Estimates, from a fitted model

ML-estimated band gap [eV]:
K2ZrAg2S4 = 2.56
Mg2TeWO7 = 4.30
Bi0.46Sb1.54Se2.71S0.29 = 0.99
LaCl2.76Br0.24 (No. 12) = 6.56
KBa2Cu3S5 = 0.57
Sr4NdYb3O10 = 4.02
NaGa0.98Cr0.02Te2 = 1.38
Li2Ga2SnSe6 = 2.27